Mn₂IrSbO₆ (space group P2₁/c) by ML-r2SCAN+U and HSE06 → clamped-ion dielectric permittivity ε(∞) 5.26
Mg₄MnTe₅ (space group I4̄) by ML-r2SCAN+rVV10 and HSE06 → clamped-ion dielectric permittivity ε(∞) 5.14
Na₂Sb₄O₇ (space group C2/c) by ML-HSE06 → clamped-ion dielectric permittivity ε(∞) 3.70
YBi3Ti3O12 (space group Pc) by ML-HSE06 → clamped-ion dielectric permittivity ε(∞) 5.51
Ba₂SnTe₂S₂ (space group P2₁/m) by ML-r2SCAN and r2SCAN+rVV10 → clamped-ion dielectric permittivity ε(∞) 6.13
CoGaF₆ (space group P1̄) by ML-r2SCAN+U and HSE06 → clamped-ion dielectric permittivity ε(∞) 2.52
SrNbHgO4 (space group Cm) by ML-r2SCAN → high-frequency dielectric constant ε∞ (r2SCAN) 5.20
SnRe₂O₈ (space group P3̄m1) by ML-HSE06 → clamped-ion dielectric permittivity ε(∞) 3.36
TlSbSe₂ (space group P1̄) by ML-r2SCAN → high-frequency dielectric constant ε∞ (r2SCAN) 12.3
Tm₃AsTeS₂ (space group Cm) by ML-r2SCAN → high-frequency dielectric constant ε∞ (r2SCAN) 7.90
hafnium tungstate (space group C2/c) by ML-r2SCAN → clamped-ion dielectric permittivity ε(∞) 4.29
K₂Zr₄O₉ (space group P3̄c1) by ML-r2SCANh → clamped-ion dielectric permittivity ε(∞) 3.58